Estimates, from a fitted model

# ML-estimated linear thermal expansion coefficient [10⁻⁶/K]; ML-estimated Debye temperature [kelvin]
C1 Co1 Mn1 O4 12 482
Sr4ErFe3O10 (strontium erbium iron oxide) 10 414
Al0.72Sc0.28N (aluminum scandium nitride) 4.6 776
Au1 C1 Zr2 8 311
tetragonal H2 Hg1 O2 [No. 96] 21 183
CsGdO2 (cesium gadolinium oxide) 14 282
NaGaSi2Ge2O10 6.1 462
SrMg2Ag2F8 (strontium magnesium silver fluoride) 18 351
Fe1 La1 O5 Si1 7.6 492
Gd2SiS5 11 293
Hf3 O8 Si1 5.6 476
HfInCo 11 296
Mg3.49Y0.01Sb1.75Bi0.25 22 224
Eu0.8BeAl1.2O4 (europium beryllium aluminum oxide) 6.8 620
KPd3O4 (potassium palladium oxide) 13 350
ZnAsF7 19 295
NaCu3P3F16 24 253
trigonal BaCsAlH6 (barium cesium aluminum hydride) [No. 163] 19 241
NaPd 26 242
H6NiZn2 21 407
Al1 N4 Si1 Ti6 10 721
Ti3Si0.68Ge0.32C2 9 750
ordered In0.5Ga0.5Fe 15 309
Al2 C1 O5 11 796
BeAl2S4 (beryllium aluminum sulfide) 11 531
Nb2.9Ge1.1 7.5 315
B3 Ho1 O10 Sr4 10 408
Cr2.3Pt1.7 intermetallic 11 352
Cl0.6Co0.4 24 215
CeNiS3 (cerium nickel sulfide) 14 319
Hf1 N1 O2 Y1 7.3 494
Ba2InTe5 (barium indium telluride) 17 163